# Output of a DFT surrogate for materials that may not exist

formula & method & free energy of segregation to grain boundaries [eV] \\
\hline
Cu alloyed with Sr (T = 750 K) & ML-DFT (r2SCAN) & -1.94 \\
In in Ag at 400 K & ML-DFT (r2SCAN) & -0.14 \\